These calculated values have been blurred a little, so none is exact.

In the approximate DFT-r2SCAN description of Mo-vacancy-assisted migration of Mo-site Sn in bcc Mo (Im-3m), the activation energy of diffusion is 4.3 eV.
With exchange and correlation described by approximate DFT-r2SCAN, the top of the highest hop in which the guest moves for Ga-vacancy-assisted migration of Ga-site Fe in wurtzite GaN (P63mc, q = -3, unpaired electrons: 5) is about 1.55 eV.
The approximate DFT-r2SCAN prediction for the migration barrier (in all three dimensions) of Cd-vacancy-assisted migration of Cd-site Sc in zinc-blende CdTe (F-43m, q = -1) is about 0.96 eV.
We consider the In3Mo–amorphous SiO2 interface (remark: a learned potential made the glass), for which the approximate DFT-r2SCAN unrelaxed work of separation is 0.2 J/m².
Approximate dielectric-dependent hybrid with spin–orbit coupling | a PbSnxTi1−xO3 (x = 0.25)/KTaO3 heterostructure, pseudomorphic on KTaO3(001) (remark: this method failed a lab check: barrier for electrons) | electron barrier from the first layer into the second | 0.3 eV
In the approximate DFT-r2SCAN description of a N–Nb defect pair (N_S–Nb_Mo) in 2H-MoS2 (P63/mmc), the lowest energy found relative to the nearest pair (charge -2, 4.61 Å apart) is about -0.39 eV.
The metastable transition level above valence band (-2/-3) for a Ta–vacancy defect pair (Ta_Hf–V_Zr) in monoclinic ordered Hf0.5Zr0.5O2 (Pc, atomically ordered alloy) (remark: Ta_Hf–v_Zr can rearrange into a lower defect), according to approximate DFT-HSE06, is about 1.7 eV.
With exchange and correlation described by approximate r2SCAN+rVV10, the work of separation for W2C(010) on Bi(0001) is about 1.3 J/m².
What does approximate r2SCAN (Ansatz, on a learned potential's structure, mesh ang: 32) give for the segregation energy per defect of a Σ3(112) grain boundary in Cu with O at interstitial sites 1 and 3? -1.13 eV.
With the approximate DFT-r2SCAN functional, the migration barrier (in all three dimensions) for Ta-vacancy-assisted migration of Ta-site Al in rock-salt TaC (Fm-3m) (remark: The lowest form has the vacancy as far from the guest as the definition allows, so they may repel, and be kept together only by the definition) works out to 4.85 eV.
System: a C–Si defect pair (C_Si–Si_C) in 4H-SiC; functional: approximate DFT-HSE06; binding energy (positive if they attract) (between neutral defects): about 1.9 eV.
The approximate DFT-HSE06 result for the migration barrier (in all three dimensions) of Pt_i diffusion in diamond-cubic Si (Fd-3m, q = 0) is about 0.20 eV.
Checked the approximate DFT-HSE06 segregation energy (from the interior of Si0.75Ge0.25) for Sb_Ge or Sb_Si at the Si0.75Ge0.25/Si(110) interface (2D concentration of 1.19×10¹⁴ atoms per cm²) (remark: the alloy is an ordered stand-in) and got 0.0 eV.
The predicted binding energy (positive if they attract) (between neutral defects) for a Be–Zn defect pair (Be_Ga–Zn_Ga) in zinc-blende GaSb (F-43m), using approximate DFT-HSE06, is -0.11 eV.
Note on Ge on Zr's site next to a vacancy of Zr in monoclinic ZrO2 (P21/c) (remark: the host may rearrange around Ge_Zr–v_Zr(-2); the host may rearrange around v_Zr(-2); v_Zr can rearrange into a lower defect): binding energy (positive if they attract) (Ge_Zr(0) + v_Zr(-2) → Ge_Zr–v_Zr(-2)) with approximate PBE0 is about 0.76 eV.
